YLuMg2Ga2 [P-6m2, No. 187] by ML-r2SCAN -> ρ(300 K) 27.9 μΩ cm
Mn6In2SnN3 [P6_3/mmc, No. 194] by ML-r2SCAN -> ρ(300 K) 66 μΩ cm
Sr3Ir4Pb [Cmcm, No. 63] by ML-r2SCAN -> ρ(300 K) 59 μΩ cm
LiCu2Se2 [P-3m1] by ML-r2SCAN -> ρ(300 K) 50 μΩ cm
HoRhAl [Pnma] by ML-r2SCAN -> ρ(300 K) 39.7 μΩ cm
CaPd2Cu2Al [Cmmm] by ML-r2SCAN -> ρ(300 K) 8.8 μΩ cm
Sr2Rh5P4 [Fmmm, No. 69] by ML-r2SCAN -> ρ(300 K) 74 μΩ cm
La2InCu2 [P4/mbm, No. 127] by ML-r2SCAN -> ρ(300 K) 80 μΩ cm
Hf3TaRh [I4mm, No. 107] by ML-PBEsol -> ρ(300 K) 37.2 μΩ cm
Fe7Co [P4/mmm, No. 123] by ML-PBEsol -> ρ(300 K) 8.4 μΩ cm
Hf2B2N [P6_3/mmc, No. 194] by ML-r2SCAN -> ρ(300 K) 14.1 μΩ cm
Lu9Zr6Ti2N16 [P-3m1, No. 164] by ML-r2SCAN -> ρ(300 K) 34.4 μΩ cm
Fe6Co [R-3m, No. 166] by ML-PBEsol -> ρ(300 K) 7.9 μΩ cm
Hf2Sn [I4/mcm, No. 140] by ML-r2SCAN -> ρ(300 K) 34.4 μΩ cm
Y4SiC3 [P6_3/mmc, No. 194] by ML-r2SCAN -> ρ(300 K) 64 μΩ cm
Mg2IrZn [Cmcm, No. 63] by ML-PBEsol -> ρ(300 K) 16.4 μΩ cm